Surrogate-model predictions

Pm-3m Fe4N(100) on I41/amd TiO2(112) | estimated r2SCAN+rVV10 (remark: this method failed a lab check: work of separation) | work of separation per unit area 1.99 J/m²
cubic hafnium nitride (100) on top of cubic silver bromide (100) | estimated r2SCAN+rVV10 (remark: this method failed a lab check: work of separation) | work of separation per unit area 1.29 J/m²
cubic TbZn(100) on top of cubic titanium carbide (100) | estimated r2SCAN+rVV10 | work of separation per unit area 2.56 J/m²
hexagonal technetium(0001) on top of rhombohedral Ti8C5(01-15) | estimated r2SCAN+rVV10 | work of separation per unit area 3.92 J/m²
tetragonal RuIn3(001) on top of tetragonal silver hexafluorotantalate (001) | estimated r2SCAN+rVV10 | work of separation per unit area 1.28 J/m²
hexagonal technetium(10-10) on top of cubic MgAu(110) | estimated r2SCAN+rVV10 | work of separation per unit area 3.08 J/m²
silicon carbide (110) [F-43m] on top of tetragonal copper aluminum disulfide (110) | estimated r2SCAN+rVV10 | work of separation per unit area 1.68 J/m²
P6/mmm La10Si8O3(10-10) on P-3m1 Zr5Te6(10-11) | estimated r2SCAN+rVV10 | work of separation per unit area 1.3 J/m²
Pnma FeB(210) on P-6m2 MoP(10-11) | estimated r2SCAN+rVV10 | work of separation per unit area 3.35 J/m²
cubic tantalum(110) on top of cubic TiTc(111) | estimated r2SCAN+rVV10 | work of separation per unit area 4.84 J/m²
orthorhombic tantalum monoboride (010) on top of cubic ZrRu(110) | estimated r2SCAN+rVV10 | work of separation per unit area 5.03 J/m²
monoclinic Nb6C5(021) on top of orthorhombic V2MoO8(010) | estimated r2SCAN+rVV10 (remark: this method failed a lab check: work of separation) | work of separation per unit area 2.56 J/m²